Surrogate-model predictions for known or invented materials (not first-principles results).

Ag$_2$WO$_4$ (P$\bar{1}$, No. 2) was studied in ML-r2SCAN (remark: without LO-TO splitting), where its highest Γ-point phonon frequency equals 894 cm-1.